Estimates, from a fitted model

# ML-estimated fundamental gap [electronvolts]; ML-estimated volume per atom [Å³]; ML-estimated static dielectric constant
BiAgSe$_{2}$O$_{6}$ | 3.20 15.26 17.0
GaScTe$_{3}$ | 0.68 30.3 15.6
La$_{2}$K$_{2}$P$_{2}$Se$_{9}$ | 2.38 29.0 11.7
Cs$_{2}$Zn$_{0.79}$Cd$_{0.21}$Ge$_{3}$S$_{8}$ | 3.24 27.7 7.7
AgCdAl$_{3}$O$_{6}$ | 3.76 11.70 8.8
Pb$_{4}$Na$_{3}$Ta$_{3}$O$_{24}$ | 2.74 14.56 16.1
AlAgSiO$_{4}$ | 4.51 13.52 6.2
Na$_{2}$SrSi$_{0.15}$Ge$_{0.85}$S$_{4}$ | 3.82 22.9 10.6